# Properties predicted by machine learning for known or invented materials

SrTiTe2O8 (P312)
functional: ML-DFT (r2SCAN)
isotopically pure average lattice thermal conductivity at 300 K (r2SCAN, BTE): 2.8 W/(m·K)

Ca3Nd2Mn3CdTe10 (R-3m), at 300 K
functional: ML-DFT (r2SCAN)
phonon thermal conductivity of the isotopically pure crystal: 1.0 W/(m·K)

AgBe2InTe4 (I-4), temperature: 300
functional: ML-r2SCAN+rVV10
isotopically pure average lattice thermal conductivity at 300 K (r2SCAN, BTE): 5 W/(m·K)

SrSnO2 (P21/c), temperature: 300
functional: ML-r2SCAN+rVV10
isotopically pure average lattice thermal conductivity at 300 K (r2SCAN, BTE): 3.0 W/(m·K)